CdS0.75Te0.25/In0.0625Ga0.9375P0.0625Sb0.9375, pseudomorphic on InAs(110) by ML-HSE06+SOC (remark: this method failed a lab check) => Ev(CdS0.75Te0.25) - Ev(In0.0625Ga0.9375P0.0625Sb0.9375) -1.36 eV
InP0.0625Sb0.9375/Al0.5625Ga0.4375Sb, pseudomorphic on MgTe(110) by ML-HSE06+SOC (remark: this method failed a lab check) => Ev(InP0.0625Sb0.9375) - Ev(Al0.5625Ga0.4375Sb) 0.21 eV
Si0.75Ge0.25/Si0.9375Ge0.0625 on Ge(001) by ML-HSE06+SOC (remark: this method failed a lab check) => Ev(Si0.75Ge0.25) - Ev(Si0.9375Ge0.0625) 0.08 eV
Al0.8125Ga0.1875As0.125Sb0.875/In0.75Al0.25As0.875P0.125, pseudomorphic on GaSb(001) by ML-HSE06+SOC (remark: this method failed a lab check) => Ev(Al0.8125Ga0.1875As0.125Sb0.875) - Ev(In0.75Al0.25As0.875P0.125) 0.27 eV